Properties predicted by machine learning for real and hypothetical materials (not calculations).

Formula  Space group  System  Functional  Result
Hf4Sc3Nb21Ge4  Amm2, #38  -  ML-DFT-r2SCAN  interband ε2 at 5 eV 12.0
GdSb3B2  P6/mmm, #191  -  ML-DFT-r2SCAN  absorptive part ε2 of the complex permittivity for 633 nm light 18.1
Ba2IrO5  Pnma  neutral Ir vacancy, Ir-rich  ML-DFT-r2SCAN  total moment difference (final − initial) 1.15 μB
FrCuZrSe3  Cmcm, #63  -  ML-DFT-HSE06  net spin moment 0.000 Bohr magnetons per atom